Formula & Symmetry & Case & Method & Result \\
\hline
GaSbTe$_{4}$ & C2/m, #12 & - & ML-r2SCAN+rVV10 & bulk modulus 32.6 GPa \\
CsBa$_{4}$Si$_{5}$ & Cmcm, #63 & Si vacancy (Va$_{\mathrm{Si}}$) diffusion, path: the easiest & ML-r2SCAN on a learned potential's paths & migration barrier 1.34 eV \\
Zr2CuZn & P4/mmm & - & ML-r²SCAN & formation energy -0.17 eV/atom \\
calcium in rhodium at 400 K & - & - & ML-r²SCAN & free energy of segregation to grain boundaries -1.28 eV \\